Machine-learning estimates, not calculations

ZrO2, Ni on interstitial sites [0], tetragonal by ML-predicted r2SCAN -> migration enthalpy 1.43 eV
cassiterite (SnO2), F interstitial paired with the Co_i defect at nearest-neighbour distance by surrogate HSE06 -> binding energy (positive if they attract) (between neutral defects) 2.57 eV
anatase (TiO2), nearest-neighbour configuration of an extra Na atom between lattice sites and an extra C atom between lattice sites by ML-predicted HSE06 -> energy gain upon C_i(-1) + Na_i(+1) → C_i–Na_i(0) 0.31 eV
3C-GaP, As_Ga-Nb_Ga complex by ML-HSE06 -> energy lowering upon pairing, As_Ga(+2) + Nb_Ga(+1) → As_Ga–Nb_Ga(+3) -0.52 eV
bixbyite In2O3, F on O's site next to interstitial N by estimated HSE06 -> binding energy of the neutral pair 1.25 eV
antiferrodistortive SrTiO3, single Mg atom replacing Sr with one Li atom in an interstitial position as its nearest neighbour by ML-estimated HSE06 -> neutral binding energy 0.2 eV
beta-Si3N4, vacancy on the Si sublattice and Sn at a site normally held by Si on neighbouring sites by surrogate HSE06 -> binding energy, neutral complex from neutral partners 0.92 eV
4H-SiC (space group P63mc), interstitial N adjacent to the Be_Si substitutional defect by ML-HSE06 -> fixed-charge binding energy (q = -1) 2.4 eV
crystalline InGaZnO4, with Ga and Zn ordered in rows, Ca at a site normally held by Ga paired with Sc on the Zn sublattice at nearest-neighbour distance by ML-predicted HSE06 -> binding energy (positive if they attract) (Ca_Ga(0) + Sc_Zn(+1) → Ca_Ga–Sc_Zn(+1)) 0.14 eV
α-Al2O3, nearest-neighbor pair of a Cu atom at an interstitial site and a Si_Al substitution by estimated HSE06 -> binding energy (positive if they attract) (Si_Al(-1) + Cu_i(+1) → Si_Al–Cu_i(0)) 2.14 eV
β-Ga2O3 (space group C2/m), Cu at an interstitial site as a nearest neighbour of one Mo atom in place of a host Ga atom by ML-predicted HSE06 -> energy lowering upon pairing, Mo_Ga(0) + Cu_i(-1) → Mo_Ga–Cu_i(-1) 0.47 eV
wurtzite BeO (space group P63mc), vacancy on the O sublattice immediately neighbouring one Ca atom in place of a host Be atom by ML-estimated HSE06 (remark: shallow levels aren't counted) -> position of the 0/-1 level above the VBM 7.52 eV
monoclinic HfO2 (space group P21/c), S_O-Na_i pair by estimated HSE06 -> binding energy associated with S_O(+4) + Na_i(+1) → S_O–Na_i(+5) -0.58 eV
Si (space group Fd-3m), Bi_Si–V_Si pair with charge 0, diamond-cubic by estimated r2SCAN -> migration enthalpy 1.93 eV
bulk 2H-WSe2, diffusing Be interstitials with charge +2 by estimated HSE06 -> energy barrier for diffusion (excluding formation) 0.84 eV
cubic BN, aluminum replacing a boron atom next to tin substituting for boron by ML-predicted HSE06 (remark: shallow levels aren't counted) -> transition level for +1/-1 relative to the VBM 4.99 eV
fluorite CaF2, C_F-Ni_i complex by ML-HSE06 -> pair binding energy at total charge -2 1.26 eV
molybdenite (molybdenum disulfide) (space group P63/mmc), Na interstitial paired with the vanadium interstitial by surrogate HSE06 (remark: shallow levels aren't counted) -> (+2/+3) CTL above the VBM 0.43 eV
quartz (SiO2) (space group P3221), nearest-neighbour configuration of S substituting for O and Hf at a site normally held by Si by estimated HSE06 -> binding energy with the Fermi level at mid-gap 0.08 eV
zinc-blende AlAs, Ca at a site normally held by Al adjacent to the Fe-on-Al substitution by surrogate HSE06 -> binding energy (positive if they attract) (Ca_Al(-1) + Fe_Al(-1) → Ca_Al–Fe_Al(-2)) -0.26 eV
AlN (space group P63mc), +2 state of the Ag interstitial, wurtzite by surrogate r2SCAN -> migration energy 1.03 eV
wurtzite ZnO, Cd on Zn's site next to interstitial O by ML-HSE06 (remark: shallow levels aren't counted) -> energy of the +1/0 transition above the valence band top 0.61 eV
ZB GaAs, silver-on-gallium substitution complexed with vanadium in an interstitial position by ML-DFT-HSE06 -> E_bind (energy released on pairing) for (Ag_Ga-vanadium_i)• formed from Ag_Ga′ + vanadium_i•• 1.13 eV
hafnon, HfSiO4, Ge_Si-Co_i pair by ML-estimated HSE06 (remark: shallow levels aren't counted) -> transition level above valence band (+1/-1) 5.15 eV
YF3 (space group Pnma), La migration by the interstitial mechanism, orthorhombic, charge +3 by ML-estimated r2SCAN -> energy barrier for diffusion (excluding formation) 1.98 eV
rhombohedral LaAlO3 (space group R-3c), S_O-Fe_i pair by ML-estimated HSE06 -> equilibrium binding energy at the valence band's top -3.07 eV
BAs (space group F-43m), Mn atom at an interstitial site with charge +1, zinc-blende by ML-predicted r2SCAN -> diffusion barrier 1.87 eV
C (space group Fd-3m), Be occupying one C site as a nearest neighbour of H on the C sublattice by ML-predicted HSE06 -> binding energy (positive if they attract) (Be_C(0) + H_C(-1) → Be_C–H_C(-1)) 2.91 eV
wurtzite GaN, Hf occupying one Ga site and Ca substituting for Ga on neighbouring sites by ML-HSE06 -> binding energy, neutral complex from neutral partners 3.28 eV
romarchite (SnO), Ag-on-Sn substitution immediately neighbouring the Be-on-Sn substitution by ML-predicted HSE06 -> binding energy (positive if they attract) (Ag_Sn(-1) + Be_Sn(0) → Ag_Sn–Be_Sn(-1)) 0.28 eV
GeO2 (space group P3121), Ba migration by the interstitial mechanism, α-quartz, charge +2 by ML-r2SCAN -> migration barrier 0.43 eV
La2O3, Cl_O–V_O pair carrying total charge +1, hexagonal by ML-estimated r2SCAN -> diffusion barrier 2.5 eV